Crystal; Space group; Functional; Plasma frequency [eV]
intermetallic Y5Hf10Pd3Rh12; P1; ML-DFT (r2SCAN); 2.37
CuGeSb; F-43m; ML-DFT (r2SCAN); 4.93
tin vanadium selenide SnVSe2; P6_3/mmc; ML-DFT (r2SCAN); 3.77
intermetallic Au5In2Ru; Cm; ML-DFT (r2SCAN); 4.39
intermetallic Mg8AgSn2; C2/m; ML-DFT (r2SCAN); 4.74
intermetallic Y2AuAl; Pc; ML-DFT (r2SCAN); 2.47
rhodium osmium telluride RhOs3Te8; R-3; ML-DFT (r2SCAN); 2.46
calcium platinum oxide Ca3Pt4O4; I-43m; ML-DFT (r2SCAN); 2.28
Cr3Ni12In; P4/mmm; ML-DFT (r2SCAN); 2.83
Sc4ZrC4; I4/m; ML-DFT (r2SCAN); 1.86
intermetallic CaMg6In2; P4/mmm; ML-DFT (r2SCAN); 5.66
intermetallic Sc2Au4FeIn; R-3m; ML-DFT (r2SCAN); 3.74
intermetallic BaMgPd2Ga2; P-3m1; ML-DFT (r2SCAN); 5.05
intermetallic Ca4Pt; C2/c; ML-DFT (r2SCAN); 2.74
intermetallic Pt13Zn3; Amm2; ML-DFT (r2SCAN); 4.31
intermetallic Ag2SnGa; P4/mmm; ML-DFT (r2SCAN); 8.42
La2P12Ti7; P-3; ML-DFT (r2SCAN); 2.22
intermetallic YCa5Ag2; Immm; ML-DFT (r2SCAN); 2.91
intermetallic Ti4IrGa; C2/m; ML-DFT (r2SCAN); 3.11
Cu2GeK3Nb5P7; Cmcm; ML-DFT (r2SCAN); 2.33
intermetallic NbVMn; Imma; ML-DFT (r2SCAN); 3.19
intermetallic Yb4Zn5Au15; P-62c; ML-DFT (r2SCAN); 3.40
intermetallic ZrRuPtZn; I4/mmm; ML-DFT (r2SCAN); 3.01
intermetallic La7Pt5In6Ta3; P-6; ML-DFT (r2SCAN); 1.81
Al21Ca21GdIn14LiPd7; P1; ML-DFT (r2SCAN); 2.25
CS3Se3Y8; R-3m; ML-r2SCAN+rVV10; 2.64
intermetallic Ag3Ir2Cu3; Immm; ML-DFT (r2SCAN); 4.96
intermetallic Sc4RhPdGa2; R-3m; ML-DFT (r2SCAN); 4.25
intermetallic Mg6PdAu5; Cmmm; ML-DFT (r2SCAN); 7.95
BaIrCuGa; R3m; ML-DFT (r2SCAN); 4.08
Ag2Ir4Mg3Sb3Zn3; C2/m; ML-DFT (r2SCAN); 3.86
CoHfIr2Li2Mg; I-4m2; ML-DFT (r2SCAN); 3.76